amorphous Zr0.76Ti0.24O2 / ML-r2SCAN+rVV10 (remark: a learned potential made the glass) / density 5.18 g/cm³